ML-r2SCAN+rVV10 gives amorphous hafnium tantalum silicon lanthanum oxide (Hf0.44Ta0.24Si0.22La0.1O2.07) (remark: a learned potential made the glass) a formation energy E_f of -3.38 eV atom⁻¹.
ML-r2SCAN+rVV10 gives the (011) facet of ZrAt3 [Pmmn, #59] a surface energy per unit area of 0.13 J/m2.
ML-HSE06 on a learned potential's paths predicts that silver vacancy migration in Cs2Ag2SnS4 [Fddd, #70] (ion charge: 1, path: the easiest) has an E_mig of 0.91 eV.
ML-r2SCAN+U gives VBi2Mo3O14 [Pbcn, #60] a bulk modulus K of 51.0 GPa.
an ML model of the study of adsorption in HSE06 (starting from r2SCAN+rVV10's structures) predicts that the (001) facet of Ca2HfO4 [P42/ncm, #138] has a DFT-HSE06 adsorption energy of atomic oxygen of 2.64 eV.
ML-BEEF-vdW predicts that TaW7 [P4/mmm, #123] has an estimated VBM–CBM gap of 0.00 eV.
ML-r2SCAN gives the (112) surface of Pd3SnSb2 [P21/m] a work function φ of 4.64 eV.
ML-r2SCAN gives SrAu2As4 [Fddd] an estimated VBM–CBM gap of 0.00 eV.
ML-r2SCAN gives a-TaSiON (18.7 at.% Ta, 13.5 at.% Si, 55.6 at.% O and 12.2 at.% N) (remark: a learned potential made the glass) an energy of formation of -2.52 eV atom⁻¹.
ML-r2SCAN gives Ca2PN3 [Cc, #9] a bulk modulus K of 116 GPa.
ML-r2SCAN predicts that Li2BaPH [Cmcm, #63] has a m_e* of 0.52 m_0.
ML-r2SCAN+rVV10 predicts that a-SiBON (22.5 at.% Si, 14.4 at.% B, 56.2 at.% O and 6.9 at.% N) (remark: a learned potential made the glass) has a formation energy E_f of -2.57 eV atom⁻¹.
ML-r2SCAN+U gives CaMn4O8 [P32] (remark: without LO-TO splitting) a highest phonon wavenumber at q = 0 (without LO–TO splitting) of 686 cm^-1.
ML-r2SCAN predicts that SrNiGeAl5 [Imm2, #44] has a shear modulus G of 53 GPa.
ML-r2SCAN+U predicts that NaYGeWO6 [P21, #4] has a shear modulus G of 56 GPa.
ML-r2SCAN+rVV10 with HSE06 band edges predicts that the rhombohedral Ni3Se2(10-11)/hexagonal AlN(11-20) contact (remark: this method failed a lab check) has an n-type SBH of 3.07 eV.
ML-r2SCAN predicts that Ag3Hf deposited on ZrO2 (remark: a learned potential made the glass) has a work per unit area to separate the interface without relaxation of 1.70 J/m2.
ML-r2SCAN+rVV10 gives amorphous silicon aluminum hafnium boron oxide (Si0.46Al0.37Hf0.09B0.08O1.775) (remark: a learned potential made the glass) a formation energy E_f of -3.06 eV atom⁻¹.
ML-r2SCAN gives Ti3MnAl3Ge2 [P-62m, #189] an estimated VBM–CBM gap of 0.00 eV.
ML-r2SCAN predicts that the (11-1) facet of Zr2OsAuBi2 [P21/m, #11] has a work function φ of 3.99 eV.
ML-r2SCAN predicts that TiMn6NbC2 [P-3m1] has a bulk modulus K of 135 GPa.
ML-r2SCAN gives dicesium potassium ferricyanide [P21/c, #14] (remark: without LO-TO splitting) a highest phonon wavenumber at q = 0 (without LO–TO splitting) of 2200 cm^-1.
ML-HSE06 + spin-orbit coupling gives In0.75Al0.25P/GaAs0.3125Sb0.6875 on In0.25Ga0.75As(001) (remark: this method failed a lab check) a valence band offset ΔE_v (positive if lower in GaAs0.3125Sb0.6875) of -1.28 eV.
ML-r2SCAN predicts that an isolated Cu solute atom in lanthanum metal [P63/mmc, #194] has a heat of solution ΔH_sol from the pure element of 0.44 eV.